Output of a DFT surrogate for known or invented materials:

Task: estimate the ML-r2SCAN result for the (1 0 1) face of WNa6N4 in P4_2/nmc (from the bulk band edges).
Answer: ionization energy 2.6 eV

Task: estimate the ML-r2SCAN+rVV10 result for the (1 1 0) face of Hf3AlP4 in Pm-3m.
Answer: work function 4.0 eV

Task: estimate the ML-r2SCAN+rVV10 with HSE06 band edges result for an I-on-Te substitution in Bi2Te3 in R-3m (remark: further charges may be stable).
Answer: transition level above valence band (+1/0) 0.8 eV

Q: What does ML-r2SCAN give for amorphous Te3Se89S8 (remark: a learned potential made the glass)?
A: The static dielectric constant is 8.

Task: estimate the ML-r2SCAN with HSE06 band edges result for a TaIr/aluminum nitride (10-10) Schottky contact (remark: this method failed a lab check).
Answer: electron barrier 2.8 eV

Task: estimate the ML-r2SCAN+rVV10 result for the Ta2CuF12 homobilayer (remark: this method failed a lab check).
Answer: work of separation 0.29 J/m²

Q: What does ML-r2SCAN give for V2ThCdO8 in Pbca?
A: The electronic permittivity is 4.3.

Task: estimate the ML-r2SCAN+rVV10 with HSE06 band edges result for the palladium (001)/calcium tungstate (001) interface.
Answer: electron barrier 1.7 eV